{"formula": "Al1 Ca6 Er2 O24 Rh1 Ti6", "sg": "Pc", "xc": "ML-HSE06", "remark": "4f levels left out", "predicted bandgap [eV]": 3.3}